Formula	Theory	Remark	Threshold-voltage change (ΔVTH) [V]
a-SiO2/a-HfO2 interface with Dy–Sr oxide interlayer (cation ratio 75:25)	ML-r2SCAN	a learned potential made the glass; this method failed a lab check; the HfO2 is largely crystalline	-0.62
a-SiO2/a-HfO2 interface with Eu–U oxide interlayer (cation ratio 75:25)	ML-r2SCAN	a learned potential made the glass; this method failed a lab check; the HfO2 is largely crystalline	-0.30